Surrogate-model predictions

According to ML-estimated HSE06, the Si–Na complex (Si_{Al}–Naᵢ) in corundum (Al₂O₃) has a pairing energy for Si_{Al}′′′ + Naᵢ′ -> (Si_{Al}-Naᵢ)′′′′ (isolated defects minus complex) of 1.61 eV.
At the estimated HSE06 level, the Sb–H complex (Sb_{Ca}–Hᵢ) in CaF₂ (space group Fm-3m) (remark: shallow levels aren't counted) shows a (4−/2−) defect level below the bottom of the conduction band of 0.25 eV.
At the ML-estimated HSE06 level, Na on Zn's site next to interstitial Cr in InGaZnO4 (space group P2/m) (an ordered alloy) shows a pairing energy for Na_{Zn}× + Crᵢ••• -> (Na_{Zn}-Crᵢ)••• (isolated defects minus complex) of 1.54 eV.
According to ML-predicted HSE06, a Ta-on-Ti substitution paired with the vanadium interstitial in anatase TiO₂ (space group I4₁/amd) has a pairing energy for Ta_{Ti}• + vanadiumᵢ× -> (Ta_{Ti}-vanadiumᵢ)• (isolated defects minus complex) of 0.03 eV.
According to ML-predicted HSE06, La on Al's site next to interstitial N in wurtzite AlN (space group P63mc) has a pairing energy for La_{Al}× + Nᵢ′′′ -> (La_{Al}-Nᵢ)′′′ (isolated defects minus complex) of 0.8 eV.
At the ML-estimated HSE06 level, the W–H complex (W_{Hf}–Hᵢ) in o-HfO₂ (space group Pca2₁) (remark: shallow levels aren't counted) shows a (2+/3+) defect level below the bottom of the conduction band of 3.17 eV.
According to ML-estimated r2SCAN, Br migration by the interstitial mechanism in BeO (space group P63mc) (wurtzite, charge +3) has a migration barrier of 2.33 eV.
At the ML-predicted HSE06 level, Sc on Si's site next to a vacancy of Si in alpha-quartz SiO2 (space group P3221) (remark: shallow levels aren't counted) shows a (5−/3−) defect level above the top of the valence band of 6.27 eV.
According to ML-predicted HSE06, the Hf–Y complex (HfGa–YGa) in cubic GaAs has a pairing energy for Fermi level at the conduction band minimum (isolated defects minus complex) of 0.02 eV.
According to ML-estimated r2SCAN, Niᵢ diffusion in ZrO₂ (space group P4₂/nmc) (tetragonal, charge state +2) has a migration barrier of 2.4 eV.
At the ML-estimated HSE06 level, the Be–In complex (BeMg–InMg) in B1 MgO shows a pairing energy for Be_{Mg}× + In_{Mg}× -> (Be_{Mg}-In_{Mg})× (isolated defects minus complex) of 0.51 eV.
At the surrogate HSE06 level, the Ca–vacancy complex (CaSr–VSr) in tetragonal SrTiO₃ shows a pairing energy for Ca_{Sr}× + V_{Sr}× + h⁺ -> (Ca_{Sr}-V_{Sr})• (isolated defects minus complex) of 0.15 eV.
According to surrogate HSE06, the Cr–Mn complex (Crᵢ–Mnᵢ) in hexagonal GaN (remark: shallow levels aren't counted) has a (0/+) defect level above the top of the valence band of 2.8 eV.
At the ML-predicted HSE06 level, a Hf-on-In substitution paired with the vanadium interstitial in bixbyite In₂O₃ (space group Ia-3) shows a pairing energy for Hf_{In}• + vanadiumᵢ•• -> (Hf_{In}-vanadiumᵢ)••• (isolated defects minus complex) of -0.76 eV.
According to ML-predicted HSE06, the Nb–vacancy complex (NbMo–VMo) in 2H-MoS₂ has a pairing energy for Nb_{Mo}′ + V_{Mo}× -> (Nb_{Mo}-V_{Mo})′ (isolated defects minus complex) of 0.21 eV.
At the estimated HSE06 level, the Mg–Mn complex (Mg_{B}–Mnᵢ) in h-BN (remark: shallow levels aren't counted) shows a (0/+) defect level above the top of the valence band of 3.32 eV.
According to ML-HSE06, the Lu–vacancy complex (LuLa–VLa) in A-La₂O₃ (remark: shallow levels aren't counted) has a (−/0) defect level above the top of the valence band of 0.99 eV.
At the surrogate HSE06 level, Mn on Si's site next to interstitial F in HfSiO4 (space group I41/amd) (remark: shallow levels aren't counted) shows a (3−/2−) defect level above the top of the valence band of 4.79 eV.
According to ML-HSE06, the Ca–Zr complex (CaGe–ZrGe) in rutile GeO₂ (space group P4₂/mnm) has a pairing energy for Fermi level at the conduction band minimum (isolated defects minus complex) of 0.1 eV.
According to surrogate HSE06, In on Ga's site next to K on Ga's site in beta-Ga2O3 (space group C2/m) has a pairing energy for In_{Ga}× + K_{Ga}• -> (In_{Ga}-K_{Ga})• (isolated defects minus complex) of 0.04 eV.
At the estimated HSE06 level, the Bi–Ca complex (BiGe–CaGe) in diamond-cubic Ge shows a pairing energy for neutral defects (isolated defects minus complex) of 1.08 eV.
At the estimated HSE06 level, the Ti–K complex (Ti_{W}–Kᵢ) in 2H-WS₂ (space group P6₃/mmc) shows a pairing energy for Ti_{W}′′ + Kᵢ• -> (Ti_{W}-Kᵢ)′ (isolated defects minus complex) of 1.01 eV.
At the estimated HSE06 level, Al on C's site next to B on Si's site in 4H-SiC (space group P63mc) shows a pairing energy for neutral defects (isolated defects minus complex) of 2.57 eV.
According to surrogate HSE06, Sn on Zn's site next to interstitial Co in wurtzite ZnO (space group P63mc) has a pairing energy for neutral defects (isolated defects minus complex) of 0.14 eV.
According to estimated HSE06, the Cd–F complex (CdGa–FP) in zinc blende GaP (space group F-43m) has a pairing energy for Cd_{Ga}′ + F_{P}•• -> (Cd_{Ga}-F_{P})• (isolated defects minus complex) of 1.48 eV.
At the ML-estimated HSE06 level, Hᵢ diffusion in SnO₂ (space group P4₂/mnm) (rutile, charge state -1) shows a migration barrier of 0.68 eV.
At the estimated r2SCAN level, Br migration by the interstitial mechanism in SnO (space group P4/nmm) (tetragonal, charge +1) shows a migration barrier of 0.77 eV.
At the ML-estimated HSE06 level, Al on Ce's site next to interstitial Co in ceria (CeO2) (space group Fm-3m) shows a pairing energy for Al_{Ce}× + Coᵢ••• -> (Al_{Ce}-Coᵢ)••• (isolated defects minus complex) of 1.64 eV.
At the ML-estimated HSE06 level, the La–Ta complex (LaB–TaB) in cubic BAs shows a pairing energy for Fermi level at the conduction band minimum (isolated defects minus complex) of 0.21 eV.
According to estimated r2SCAN, the Re–vacancy pair moving on the Si sublattice in TiSi₂ (space group Fddd) (C54) has a migration barrier of 1.93 eV.
At the ML-estimated HSE06 level, the Ag–F complex (AgSi–FSi) in Si-I (remark: shallow levels aren't counted) shows a (+/2+) defect level above the top of the valence band of 0.06 eV.
According to surrogate HSE06, Hf on Al's site next to Te on As's site in zinc-blende AlAs (space group F-43m) has a pairing energy for Fermi level in the middle of the gap (isolated defects minus complex) of -0.37 eV.